Estimates, from a fitted model

Columns: ML-estimated direct gap [eV]; ML-estimated Debye temperature [kelvin]; ML-estimated melting point T_m [kelvin]; ML-estimated volume modulus [gigapascals]
AgCeS3Zn: 1.93 250 1428 57
Si0.85Ge0.15O2: 7.39 530 1352 46
Na2O0.9S0.1: 3.56 460 1255 47
AuBr4Cs: 2.15 97 566 11
BaC8N6: 5.90 220 499 15
RbNa2Br3O9: 6.09 270 632 25
MgCd2O3: 2.97 410 1784 140
Pnma La2O2Se3Sn: 2.04 250 1553 60
ordered GeTe0.5S0.5: 1.04 200 835 39
Cu10Hg2Sb4Te13: 0.51 180 833 41
Be6Ge4Na7PS20: 3.68 310 1039 33
Pnma Ge0.97Sn0.03S: 1.54 270 873 37
Al2SSi: 2.15 460 1394 74
GaH6C2SeI3: 3.22 140 457 10
Cd0.87Zn0.13O: 2.10 350 1494 150
Co2I2O5Sr3: 2.14 260 1564 61
Br2Cl2H8MgN2: 6.02 260 552 18
I41/amd Li4O3: 5.14 730 1224 74
BrEuSe: 1.56 170 1288 35
P-1 CsCrP2S6: 2.32 200 1075 19
ErBiS3: 1.59 220 1435 53
SnTl6Te10: 0.67 120 667 23
CuNi2S4Sn: 0.99 280 1036 75
ZnAl0.2Ga1.8O4: 5.14 570 1961 200